Machine-learning estimates, not calculations

## Li3P(10-10) (P63/mmc) with a FeAl6(001) (Cmcm) overlayer
ML-predicted r²SCAN+rVV10 results
remark: this method failed a lab check: work of separation
work of interfacial separation: 1.2 J m-2

## RuAl(110) coating on calcium hexaboride-structured LaB6(111)
ML-predicted r²SCAN+rVV10 results
remark: this method has passed no lab check, and failed one on pairs that react
work of separation (WoS): 2.6 J m-2

## Pd(111) (Fm-3m) with a TaNi2(001) (I4/mmm) overlayer
ML-predicted r²SCAN+rVV10 results
work of interfacial separation: 4.4 J m-2

## Ba5Ta4O15(0001) (P-3m1) with a V2AlC(0001) (P63/mmc) overlayer
ML-predicted r²SCAN+rVV10 results
remark: this method failed a lab check: work of separation
work of interfacial separation: 1.6 J m-2

## NbB2(0001) (P6/mmm) with a TmAu(111) (Pm-3m) overlayer
ML-predicted r²SCAN+rVV10 results
work of interfacial separation: 3.5 J m-2

## F-43m AlP(100) on P63/mmc TlInS2(0001)
ML-predicted r²SCAN+rVV10 results
work of interfacial separation: 0.3 J m-2

## LiBr(110) (Fm-3m) with a Tc(0001) (P63/mmc) overlayer
ML-predicted r²SCAN+rVV10 results
remark: this method failed a lab check: work of separation
work of interfacial separation: 0.7 J m-2

## P63/mmc InSe(0001) on P42/mnm MgH2(101)
ML-predicted r²SCAN+rVV10 results
work of interfacial separation: 0.2 J m-2

## MgAu(100) (Pm-3m) with a LuIr2(110) (Fd-3m) overlayer
ML-predicted r²SCAN+rVV10 results
work of interfacial separation: 3.3 J m-2

## RuP2(101) (Pnnm) with a Li3NbO4(100) (I-43m) overlayer
ML-predicted r²SCAN+rVV10 results
work of interfacial separation: 0.8 J m-2

## RuSi(110) (P213) with a W5Si3(110) (I4/mcm) overlayer
ML-predicted r²SCAN+rVV10 results
remark: this method failed a lab check: work of separation
work of interfacial separation: 4.9 J m-2

## MnSe(100) (Fm-3m) with an YScO3(001) (Pnma) overlayer
ML-predicted r²SCAN+rVV10 results
work of interfacial separation: 1.2 J m-2

## Ir(001) coating on B-terminated aluminium diboride-structured TiB2(0001)
ML-predicted r²SCAN+rVV10 results
remark: this method has passed no lab check, and failed one on pairs that react
work of separation (WoS): 5.5 J m-2

## ZrTe(10-11) (P-6m2) with a Nb5Si3(100) (I4/mcm) overlayer
ML-predicted r²SCAN+rVV10 results
work of interfacial separation: 3 J m-2

## GaS(0001) (P63/mmc) with a CaCl2(110) (Pnnm) overlayer
ML-predicted r²SCAN+rVV10 results
work of interfacial separation: 0.2 J m-2

## MoS2(0001) (R3m) with a MnAs(10-11) (P63/mmc) overlayer
ML-predicted r²SCAN+rVV10 results
remark: this method failed a lab check: work of separation
work of interfacial separation: 0.6 J m-2

## Fe(100) (Im-3m) with a ZrPtGe(101) (Pnma) overlayer
ML-predicted r²SCAN+rVV10 results
work of interfacial separation: 3.8 J m-2

## CuInSe2(103) (I-42d) with a Cr3C2(001) (Pnma) overlayer
ML-predicted r²SCAN+rVV10 results
remark: this method failed a lab check: work of separation
work of interfacial separation: 2.6 J m-2

## Pm-3m LuMg(100) on Cc Ga2Se3(010)
ML-predicted r²SCAN+rVV10 results
remark: this method failed a lab check: work of separation
work of interfacial separation: 2.6 J m-2

## Ca3BiN(110) (Pm-3m) with a Rh(111) (Fm-3m) overlayer
ML-predicted r²SCAN+rVV10 results
remark: this method failed a lab check: work of separation
work of interfacial separation: 1.5 J m-2

## NbC(100) (Fm-3m) with a Hf2Ge(101) (I4/mcm) overlayer
ML-predicted r²SCAN+rVV10 results
work of interfacial separation: 2.8 J m-2

## La2O2Te(101) (I4/mmm) with a Pt(111) (Fm-3m) overlayer
ML-predicted r²SCAN+rVV10 results
remark: this method failed a lab check: work of separation
work of interfacial separation: 1.1 J m-2

## P63/mmc Cr2AlC(0001) on P63/mcm Ta5N6(0001)
ML-predicted r²SCAN+rVV10 results
work of interfacial separation: 2.8 J m-2

## P-62m Pd2Si(11-21) on C2/m TaSb2(20-1)
ML-predicted r²SCAN+rVV10 results
work of interfacial separation: 1.8 J m-2

## Ni(001) on GaPO4(01−12) (berlinite structure)
ML-predicted r²SCAN+rVV10 results
remark: this method failed a lab check: a work of adhesion's change between two substrates
work of separation (WoS): 1.7 J m-2

## Co2Al9(101) (P21/c) with a Mg(10-10) (P63/mmc) overlayer
ML-predicted r²SCAN+rVV10 results
work of interfacial separation: 2.2 J m-2

## R-3m Ti8C5(01-15) on P63/mmc Tm(0001)
ML-predicted r²SCAN+rVV10 results
work of interfacial separation: 3.1 J m-2

## ZnGa2O4(110) (Fd-3m) with a TiRe(100) (Pm-3m) overlayer
ML-predicted r²SCAN+rVV10 results
remark: this method failed a lab check: work of separation
work of interfacial separation: 2.4 J m-2

## Im-3m Li(100) on I4/mcm CuAl2(101)
ML-predicted r²SCAN+rVV10 results
work of interfacial separation: 1.8 J m-2

## ZrS3(001) (P21/m) with a MoO2(101) (P42/mnm) overlayer
ML-predicted r²SCAN+rVV10 results
remark: this method failed a lab check: work of separation
work of interfacial separation: 0.7 J m-2

## Ce(001) on SiO2(100) (rutile structure)
ML-predicted r²SCAN+rVV10 results
remark: this method failed a lab check: a work of adhesion's change between two substrates
work of separation (WoS): 1.1 J m-2

## Na2HgO2(110) (I4/mmm) with a CsCl(110) (Pm-3m) overlayer
ML-predicted r²SCAN+rVV10 results
work of interfacial separation: 0.3 J m-2